Estimates for ideal, clean interfaces

Crystal & Method & W$_{sep}$ [J/m^2] \\
\hline
Fm-3m YPo(100) on Im-3m Mo(100) & ML-predicted r²SCAN+rVV10 & 2.6 \\